Machine-learning estimates, not calculations

formula & functional & ideal work of separation (W_sep) [J/m2] \\
\hline
Er(0001) with a Cr3Si(111) overlayer & ML-estimated r2SCAN+rVV10 & 3.94 \\
V3Ge(110) with a Ru7B3(11-20) overlayer & ML-estimated r2SCAN+rVV10 & 6.37 \\